A machine-learned model estimated all of the following values to approximate the stated functional; they are not calculations or measurements. Some random noise has been added.

The ML-predicted r2SCAN data give the separation energy per unit area (after relaxation, impurity kept on the side that minimizes the energy) for an interface holding Al at 0.58 monolayer coverage between RuAl(110) and fluorite-type CaF2(110) (remark: not checked against measurements) as 0.58 J/m².
The ML-predicted r2SCAN+rVV10 relaxed interfacial work of separation for the Y(0001)/tetragonal zirconia-type ZrO2(001) interface with a sheet density of 1.1e15 H atoms per cm² (remark: this method failed a lab check: a work of adhesion's change between two substrates) is about 2.0 J/m2.
The short answer is that the ML-predicted r2SCAN work of adhesion (energy per area to part the interface into relaxed surfaces, leaving the impurity where the energy is lower) for Na(110)/ZrO2(101) (tetragonal zirconia structure) with 0.56 ML of C between film and substrate (remark: not checked against measurements) is 0.4 J/m².
When MnP-type PdSi(011) covered first with 11.1 atoms/nm² of F and then with La(111) (remark: this method has passed no lab check, and failed one on pairs that react) is treated with ML-predicted r2SCAN+rVV10, the relaxed interfacial work of separation is 2.6 J/m².
If you need the relaxed interfacial work of separation for an overlayer of In(101) on ZrO2(001) (tetragonal zirconia structure) with 1.3e15 atoms/cm² of S at the buried interface (remark: this method failed a lab check: a work of adhesion's change between two substrates), ML-predicted r2SCAN+rVV10 gives 0.6 J/m2.
